Formula, Space group, Method, ⟨ε_2^inter⟩ (800–2500 nm)
Sc3HfAl4, Pmmm, ML-r2SCAN, 27.3
tetragonal Mg2SiNiRu2W, P4/mbm, ML-r2SCAN, 29.7